# Properties predicted by machine learning for known or invented materials

According to ML-HSE06, Fr2PtH6 (francium platinum hydride) (No. 225) has an estimated E_g^dir of 5.0 eV. According to ML-r2SCAN, SrAg4S3 (strontium silver sulfide) (No. 63) has an estimated E_g^dir of 0.6 eV. According to ML-HSE06, K6Sb12Se14S7 (No. 2) has an estimated E_g^dir of 1.8 eV. At the ML-r²SCAN+rVV10 level, C8H10CuN6S2 (P-1) shows an estimated E_g^dir of 1.5 eV. According to ML-HSE06, ordered Cs2NaPdI1.25Br3.75 (No. 147) has an estimated E_g^dir of 2.2 eV. According to ML-r2SCAN, Be35RhO36 (P3m1) has an estimated E_g^dir of 1.3 eV. According to ML-HSE06, Li5AsH2 (Cmmm) has an estimated E_g^dir of 2.3 eV. According to ML-HSE06, RbTlAl2Cl8 (rubidium thallium aluminum chloride) (No. 148) has an estimated E_g^dir of 6.3 eV. At the ML-GW (G0W0 from r²SCAN) level, Na2Cr2NpS6 (sodium chromium neptunium sulfide) (No. 12) shows an estimated E_g^dir of 2.1 eV. At the ML-HSE06 level, Ca3Zn3Ga6PbSeS15 (C2/m) shows an estimated E_g^dir of 2.8 eV. At the ML-HSE06 level, Hg2(ClO4)Cl (No. 129) shows an estimated E_g^dir of 2.6 eV. According to ML-HSE06, Ge21H14O2Se (P1) has an estimated E_g^dir of 1.8 eV.